The numbers that follow are not calculations or measurements: all are machine-learned estimates of what the specified method would give. Some random noise has been added.

Using surrogate r²SCAN, we find that the best-site segregation energy for Bi occupying one Ge site at the junction of Bi and Ge (100) (remark: an idealized interface) is -0.8 eV.
Method: surrogate r²SCAN; property: segregation energy (dopant energy at the best interface site minus that inside the semiconductor); structure: an interstitial B atom at the plane of contact between Pb (fcc) and Si (111) (remark: an idealized interface); value: -1.91 eV.
We report the surrogate r²SCAN segregation energy per atom (most stable interface position minus a position inside the semiconductor) for interstitial N at the a-Nb2O5/Si (100) interface (remark: an idealized interface; a learned potential made the glass) as -0.62 eV.
Surrogate r²SCAN puts the bulk-to-interface segregation energy for ZrAg on Si (100) with N at a site normally held by Si at the interface (remark: an idealized interface) at about -3.45 eV.
The predicted interfacial segregation energy (energy at the preferred interface site, taking the semiconductor interior as zero) for the As-on-Ge substitution at an interface site in the Ru/Ge (110) stack (remark: an idealized interface), using surrogate r²SCAN, is about -1.0 eV.
